# Machine-learning estimates for real and hypothetical materials

We ran ML-r2SCAN shifted to the HSE06 gap on Ga2S3 (R-3c) and found that its refractive index at 589 nm is 3.26.
We ran ML-r2SCAN+rVV10 on Fr2ScTaSiS7 (I4mm) and found that its elastic constant (C11) is 66 GPa.
We ran ML-r2SCAN meta-GGA on Mn4SiSb3 (Pmm2) and found that its rms Fermi velocity is 5.65 ×10⁵ m/s.
When Rb2KHfOF5 (I4mm) is calculated with ML-r2SCAN meta-GGA, the zero point energy is 39.0 meV/atom.